## cubic Ac₃Bi₂Cu₉RuSn₆ (Fm3̄m), neutral Ru-site vacancy (V_Ru), Ru-rich
ML-DFT-r2SCAN results
E_form: 0.40 eV

## triclinic C₁₃H₁₀N₂O₄ (P1̄), neutral O-site vacancy (V_O), O-rich
ML-r²SCAN+rVV10 results
E_form: 1.60 eV

## tetragonal CaCu₂Si₂ (I4/mmm), neutral Si-site vacancy (V_Si), Si-rich
ML-DFT-r2SCAN results
E_form: 2.14 eV

## rhombohedral AgCa₂Pt₃ (R3̄m), neutral Pt-site vacancy (V_Pt), Pt-rich
ML-DFT-r2SCAN results
E_form: 2.15 eV

## rhombohedral HfN₆Sc₆ (R3̄), neutral N-site vacancy (V_N), N-rich
ML-DFT-r2SCAN results
E_form: 4.80 eV

## MnFe2PdN (Pmm2), neutral N vacancy, N-rich
ML-DFT-r2SCAN results
E_form: 1.25 eV

## Ga2Te4As4S5 (R-3m), neutral S vacancy, S-rich
ML-r²SCAN+rVV10 results
E_form: 1.35 eV

## tetragonal Ag₄Cd₂PbS₈Sn (P4̄), neutral Ag-site vacancy (V_Ag), Ag-rich
ML-r²SCAN+rVV10 results
E_form: 0.99 eV

## orthorhombic Sb₂Y₅ (Cmcm), neutral Y-site vacancy (V_Y), Y-rich
ML-r²SCAN+rVV10 results
E_form: 0.95 eV

## orthorhombic In₆O₁₂SeZn₄ (Pbcm), neutral O-site vacancy (V_O), O-rich
ML-DFT-r2SCAN results
E_form: 3.89 eV

## tetragonal Cd₂Mg₆S₇Se (P4̄m2), neutral S-site vacancy (V_S), S-rich
ML-r²SCAN+rVV10 results
E_form: 3.63 eV

## orthorhombic PdSr (Cmcm), neutral Sr-site vacancy (V_Sr), Sr-rich
ML-DFT-r2SCAN results
E_form: 3.04 eV